README: all listed values are machine-learned estimates of what the stated method would give and should not be cited as calculations or measurements. Some random noise has been added.

For a vacancy decorated with three C and one Mg on adjacent substitutional sites in diamond-cubic Ge (Fd-3m), the cluster binding energy (isolated neutral vacancy and dopants minus the neutral cluster) at the estimated HSE06 level of theory is 3.0 eV.
Note on Co at an interstitial site next to Ni at an interstitial site in zinc-blende Si0.5Ge0.5 (F-43m, No. 216, an ordered alloy): E_b (energy released on pairing) for neutral pair from neutral constituents with estimated HSE06 is about 1.08 eV.
What does estimated HSE06 give for the binding energy of the complex (positive means attraction) for neutral pair from neutral constituents of Y on Si's site next to interstitial S in zinc-blende SiGe (F-43m, an ordered alloy)? 2.1 eV.
Here the pairing energy (positive = bound) for neutral defects for a Cd_Si-Ag_i pair in diamond cubic silicon is given by estimated HSE06 as 1.67 eV.
Going by estimated HSE06, the binding energy (positive if they attract) (between neutral defects) for a defect pair of Ga at a substitutional site and Se at a substitutional site in diamond-cubic Ge should be 1.4 eV.
For the binding energy of the complex (isolated defects minus complex) for neutral pair from neutral constituents for the Ru$_{i}$–Mn$_{i}$ center in Si-I, the estimated HSE06 value is about 1.3 eV.
As for the Ta-La pair (Ta_i–La_Ge) in α-Ge, the binding energy (positive if they attract) (between neutral defects) with estimated HSE06 comes out at about 2.2 eV.
The predicted association energy for neutral pair from neutral constituents (positive if bound) for the Zn-Na pair (Zn_Ge–Naᵢ) in zinc-blende Si₀.₅Ge₀.₅ (an ordered alloy), using estimated HSE06, is about 1.6 eV.
Within estimated HSE06, the association energy (positive if bound) for neutral pair from neutral constituents for a vacancy of Si next to Cd on Ge's site in zinc-blende SiGe (F-43m, an ordered alloy) comes to 2.4 eV.
Our estimated HSE06 estimate of the pair binding energy (positive means attraction) for neutral defects for the (Cu_Si + Fe_Si) complex in diamond cubic silicon (#227) is about 0.49 eV.
If estimated HSE06 is used for one manganese atom in an interstitial position bound to a vacancy whose nearest neighbours include one Te in diamond-cubic Ge (Fd-3m), the resulting interstitial detachment energy (cost of moving the added interstitial far from the cluster, all species neutral) is 3.1 eV.
The binding energy (neutral defects, energy cost of separating the pair) for Co on Ge's site next to interstitial Ag in zinc-blende SiGe (F-43m, an ordered alloy), according to estimated HSE06, is 1.7 eV.
Estimated HSE06 puts the total binding energy for a vacancy whose nearest neighbours include two Sb and two Ga in diamond-cubic Ge (Fd-3m) (remark: all defects neutral) at about 4.28 eV.
